Machine-learning estimates, not calculations

fluorite CaF2, substitutional Al on the Ca sublattice paired with As at a Ca site by estimated HSE06 (remark: shallow levels aren't counted) -> transition level above valence band (0/-2) 7.45 eV
4H-SiC, nearest-neighbor pair of an O_i interstitial and a Be_i interstitial by estimated HSE06 (remark: shallow levels aren't counted) -> 0/-2 thermodynamic level (from VBM) 3.11 eV
WSe2 (P63/mmc), Si migration by the interstitial mechanism, bulk 2H, charge 0 by estimated HSE06 -> migration enthalpy 0.91 eV
wurtzite ZnO (P63mc), Hf_Zn-Ni_i pair by surrogate HSE06 -> fixed-charge binding energy (q = +4) -1.9 eV
hexagonal La2O3, Sn at a La site next to Zn replacing a La atom by ML-estimated HSE06 (remark: shallow levels aren't counted) -> ε(0/-2) above the valence band maximum 3.71 eV
anatase TiO2, mobile interstitial Re with charge +2 by ML-r2SCAN -> kinetic barrier to long-range diffusion 1.74 eV
2H-WS2, Ca on the W sublattice immediately neighbouring N occupying one S site by estimated HSE06 -> binding energy (positive if they attract) (Ca_W(-2) + N_S(-1) → Ca_W–N_S(-3)) -0.73 eV
θ-Al2O3, 1NN complex of Na on the Al sublattice with one Co atom in an interstitial position by ML-estimated HSE06 -> pair binding energy for a Fermi level at mid-gap 1.95 eV
AlAs (F-43m), migration of interstitial Sn, zinc-blende, charge 0 by ML-r2SCAN -> migration barrier 1.02 eV
bixbyite In2O3, Be substituting for In immediately neighbouring Ca at a site normally held by In by ML-predicted HSE06 (remark: shallow levels aren't counted) -> +1/0 thermodynamic level (from VBM) 0.75 eV
monoclinic HfO2, Br_O-Lu_Hf pair by surrogate HSE06 (remark: shallow levels aren't counted) -> energy of the -1/-2 transition above the valence band top 5.4 eV
SiGe, ordered as zinc blende (the real alloy is random), S on Si's site next to interstitial Na by ML-HSE06 -> complex binding energy, S_Si(+1) + Na_i(+1) → S_Si–Na_i(+2) -0.13 eV
silicon, In_Si substitution beside silver substituting for silicon by surrogate HSE06 -> binding energy (positive if they attract) (Ag_Si(0) + In_Si(-1) → Ag_Si–In_Si(-1)) 0.87 eV
zinc-blende GaP, +1 state of Bi in interstitial configuration by surrogate r2SCAN -> rate-limiting migration barrier 1.11 eV
wurtzite AlN, one Ga atom in place of a host Al atom next to a single La atom replacing Al by ML-predicted HSE06 -> neutral binding energy 0.02 eV
monoclinic ZrO2, Hf on Zr's site next to W on Zr's site by ML-predicted HSE06 -> association energy for Hf_Zr(0) + W_Zr(0) → Hf_Zr–W_Zr(0) 0.02 eV
Ga2O3 (C2/m), Te migration by the vacancy mechanism, β-phase, on O's site, paired with a vacancy of O, charge +2 by surrogate HSE06 -> rate-limiting migration barrier 2.83 eV
BAs (F-43m), Y hopping via vacancies, zinc-blende, on B's site, paired with a vacancy of B, charge +1 by surrogate HSE06 -> rate-limiting migration barrier 4.07 eV
α-quartz SiO2 (P3221), nearest-neighbour configuration of the Li interstitial and Na at an interstitial site by ML-estimated HSE06 -> binding energy for Li_i(-1) + Na_i(+1) → Li_i–Na_i(0) 2.18 eV
zinc-blende InP, O_P-V_P complex by estimated HSE06 -> binding energy for E_F pinned at the valence band's top -0.41 eV
InGaZnO4 (P2/m), Ti substituting for In directly beside substitutional Ag on the In site, an ordered alloy by estimated HSE06 -> defect-pair binding energy for Ag_In(0) + Ti_In(+1) → Ag_In–Ti_In(+1) 0.23 eV
litharge-type SnO, Ta_i in the +1 charge state by ML-r2SCAN -> kinetic barrier to long-range diffusion 1.21 eV
zircon, ZrSiO4, complex of the Al_Si substitutional defect and Zn substituting for Zr at nearest-neighbour separation by surrogate HSE06 -> binding energy of the neutral pair 0.86 eV
Hf0.5Zr0.5O2 in hafnia's polar orthorhombic form, with Hf and Zr in alternate (001) planes, sodium atom occupying a zirconium site beside a La_Zr substitution by ML-estimated HSE06 (remark: shallow levels aren't counted) -> ε(0/-1) − E_V 0.96 eV